Learned estimates of DFT results for real and hypothetical materials (not calculations):

Crystal, Method, Remark, Static dielectric constant
non-crystalline Zn0.63Ge0.23In0.14O1.3, ML-r2SCAN, a learned potential made the glass, 12.2
amorphous Ge21Te64Se15, ML-r2SCAN, a learned potential made the glass, 23.1